At the ML-DFT-r2SCAN level, NaRb2AsO4 (space group P21/m, monoclinic) shows a shear modulus of 19 GPa.

At the ML-DFT-HSE06 level, the (10-1) face of Bi2YLi3S6 (space group C2/m, monoclinic) (from the bulk band edges) shows an ionization energy of 5.4 eV.

At the ML-DFT-r2SCAN level, Ga12SiGePdPt (space group C2, monoclinic) shows an estimated band gap of 0.0 eV.

At the ML model of a learned potential level, amorphous Ge40Sb8S41Te11 shows a density of 4.1 g/cm³.

At the ML-DFT-HSE06 level, MnFr3H5 (space group I4/mcm, tetragonal) shows an estimated band gap of 3.3 eV.

According to ML-r2SCAN+rVV10, Sn(100) on MoC(10−10) (tungsten carbide structure) (remark: this method failed a lab check) has a work of separation of 2.0 J/m².

According to ML-DFT-HSE06, ZnAlPS (space group R3m) has a formation energy of -0.9 eV/atom.

At the ML-DFT-r2SCAN level, RuCo2Mn3La2 (space group P-31m, trigonal) shows a plasma frequency of 2.3 eV.